Estimated by a model fitted to DFT

At the estimated r²SCAN+rVV10 level, nickel monoaluminide (110) on niobium pentoxide (111) (remark: this method failed a lab check: a work of adhesion's change between two substrates) shows a work of separation of 1.1 J/m².
According to estimated r²SCAN+rVV10, a tetragonal Ir$_{3}$Si (110)/orthorhombic Fe$_{3}$Al$_{2}$Si$_{4}$ (001) stack has a work of separation of 6.1 J/m².
At the estimated r²SCAN+rVV10 level, Pm-3n W(100) on P213 CoSi(100) shows a work of separation of 4.7 J/m².
According to estimated r²SCAN+rVV10, a cubic lanthanum tristannide (100)/cubic lutetium monosulfide (100) stack has a work of separation of 1.4 J/m².
According to estimated r²SCAN+rVV10, a titanium disilicide (021) (Cmcm)/tetragonal tin dioxide (110) stack (remark: this method failed a lab check: work of separation) has a work of separation of 1.7 J/m².
At the estimated r²SCAN+rVV10 level, Fm-3m ScB12(110) on F-43m CdSe(110) (remark: this method failed a lab check: work of separation) shows a work of separation of 1.5 J/m².
According to estimated r²SCAN+rVV10, a bcc vanadium (110)/CsCl-type SmRh (111) stack has a work of separation of 3.9 J/m².
At the estimated r²SCAN+rVV10 level, a tetragonal Ta$_{3}$B$_{2}$ (110)/orthorhombic yttrium fluoride (010) stack (remark: this method failed a lab check: work of separation) shows a work of separation of 1.1 J/m².
At the estimated r²SCAN+rVV10 level, a cubic barium stannate (100)/cubic praseodymium nitride (100) stack shows a work of separation of 1.7 J/m².
At the estimated r²SCAN+rVV10 level, I4/mcm SrS2(112) on I4/mmm Tb2O2Te(103) shows a work of separation of 0.9 J/m².
At the estimated r²SCAN+rVV10 level, a B1 potassium iodide (110)/tetragonal Cu$_{2}$CdSiTe$_{4}$ (110) stack shows a work of separation of 0.4 J/m².
According to estimated r²SCAN+rVV10, Pm-3m ZrIr3(111) on C2/m MgV2O6(001) (remark: this method failed a lab check: work of separation) has a work of separation of 1.7 J/m².